Estimates from a network trained on simulations for possibly hypothetical materials:

| compound | symmetry | functional | estimated onset above band gap [eV] |
|---|---|---|---|
| Ca₄SbAsO | I4mm | ML-r2SCAN shifted to the HSE06 gap | 0.193 |
| NaKPaCl₆ | P3̄1c | ML-r2SCAN+rVV10 shifted to the HSE06 gap | 1.783 |